Surrogate-model predictions

| formula | functional | remark | work of separation [J/m²] |
|---|---|---|---|
| α-Al (110) on top of tetragonal CuInS2 (101) | ML-predicted r²SCAN+rVV10 | this method failed a lab check: work of separation | 1.1 |
| fcc Cu (100) on top of cubic TiN (100) | ML-predicted r²SCAN+rVV10 | - | 1.76 |
| Na(110) on Nb2O5(100) (B-type pentoxide structure) | ML-predicted r²SCAN+rVV10 | this method failed a lab check: a work of adhesion's change between two substrates | 1.37 |
| orthorhombic Nb2B3 (010) on top of fcc Pt (100) | ML-predicted r²SCAN+rVV10 | - | 5.5 |
| monoclinic Te2O5 (001) on top of foordite SnNb2O6 (100) | ML-predicted r²SCAN+rVV10 | - | 0.51 |
| trigonal PtS2 (0001) on top of rhombohedral YOF (0001) | ML-predicted r²SCAN+rVV10 | - | 0.27 |
| cubic NaCl (100) on top of tetragonal La2O2Te (102) | ML-predicted r²SCAN+rVV10 | - | 0.61 |
| Pm-3n W(111) on P-6m2 InSe(0001) | ML-predicted r²SCAN+rVV10 | this method failed a lab check: work of separation | 2.25 |